Surrogate-model predictions

3C-SiC, Ga substituting for Si paired with interstitial Mn by surrogate HSE06 -> binding energy in the neutral charge state 2.29 eV
wurtzite AlN, O_N-Y_Al pair by ML-estimated HSE06 -> binding energy with the Fermi level at the conduction band's bottom 0.95 eV